| compound | space group | case | functional | remark | result |
|---|---|---|---|---|---|
| Ag | P63/mmc | dilute Al solute | ML-r2SCAN | - | E_sol relative to the pure solute element -0.16 eV |
| Al2SiS (010) | Cmcm, No. 63 | - | an ML model of the study of adsorption in HSE06 (starting from r2SCAN's structures) | - | energy of hydrogen adsorption with the Heyd–Scuseria–Ernzerhof (HSE06) functional 0.53 eV |
| amorphous Si34Ga49As17 | - | - | ML-r2SCAN with HSE06's shift | a learned potential made the glass; this method failed a lab check | predicted Tauc band gap 1.13 eV |
| film of tetragonal NbAs (001) on tetragonal Bi2O2Te (101) | - | - | ML-r2SCAN+rVV10 with HSE06 band edges | this method failed a lab check | n-type SBH -0.55 eV |
| Sc(TeO3)F | Pnna, No. 52 | - | ML-HSE06 | - | predicted bandgap 4.85 eV |
| AsS2 | C2/m, No. 12 | - | ML-r2SCAN | - | ε_elec from r2SCAN 11.5 |
| C24H24N6O8S2Zn | P-1, No. 2 | - | ML-r2SCAN+rVV10 | - | formation energy -0.27 eV/atom |
| glassy Ge20Si30Te50 | - | - | an ML model of a learned potential | - | density 4.50 g/cm^3 |
| Mg2Ta2O7 | P-1, No. 2 | magnesium–tantalum anti-site defect pair, charge: 0 | ML-r2SCAN | - | antisite pair formation energy (nearby sites) 1.76 eV |
| glassy Se91Zr9 | - | - | ML-r2SCAN+rVV10 | a learned potential made the glass | E_form -0.13 eV/atom |
| Sr2P7Cl (100) | P21/m, No. 11 | from the bulk band edges | ML-HSE06 | - | ionization energy 5.12 eV |
| film of rhombohedral HgIn (01-12) on tetragonal RbN3 (100) | - | - | ML-r2SCAN+rVV10 with HSE06 band edges | this method failed a lab check | n-type SBH 2.61 eV |